Learned estimates of DFT results for materials that may not exist:

compound  space group  theory  heat of formation [eV per atom]
Cs3Li2Cl5  Imm2  ML-r2SCAN+rVV10  -2.23
SrIrSn3  I4mm  ML-r2SCAN  -0.53